# Learned estimates of DFT results for real and hypothetical materials

* F-43m CdSe(111)A on Pm-3m CsCl(110): ML-r²SCAN+rVV10 with HSE06 band edges valence offset (film less substrate) 2.23 eV
* Mg$_{5}$Sn$_{2}$As$_{6}$ (#55), V$_\text{Mg}$ migration, ion charge: 2, path: the easiest: ML-HSE06 on a learned potential's paths migration barrier 0.54 eV